CaO11P4 (Cmce) by ML-r²SCAN => εs 5.22
Cd2La2S2Se5Zn2 (Cm) by ML-r2SCAN and r2SCAN+rVV10 => εs 14.2